These calculated values have been blurred a little, so none is exact

At the approximate HSE06 level, Ca on Al's site next to Si on Al's site in alpha-Al2O3 (R-3c) (remark: some electrons of Ca_Al–Si_Al(-4) may be the host's own; the host may rearrange around Ca_Al–Si_Al(-4)) shows a location of ε(-2/-4) above the valence band edge of 7.53 eV. According to approximate HSE06, a Bi atom occupying a Si site next to an extra, interstitial C atom in silicon (remark: at or just beyond a band edge in HSE06) has a ε(+2/+1) above the valence band maximum of -0.2 eV.